Rough figures, taken from calculations and perturbed at random

compound, symmetry, case, functional, remark, result
diamond cubic Si, Fd-3m, B on Si's site next to Ge on Si's site, approximate HSE06, -, "binding energy (B_Si^{-} + Ge_Si^{0} ⇌ (B_Si-Ge_Si)^{-}, positive if bound) -0.37 eV"
baddeleyite-type HfO2, -, Y_Hf-Ba_Hf pair, approximate HSE06, Ba_Hf–Y_Hf(0) has rearranged away from the named sites; the host may rearrange around Ba_Hf–Y_Hf(0); the host may rearrange around Ba_Hf(+1); a lower state of Ba_Hf(+1) may be missing, "binding energy (Ba_Hf^{+} + Y_Hf^{-} ⇌ (Ba_Hf-Y_Hf)^{0}, positive if bound) 0.33 eV"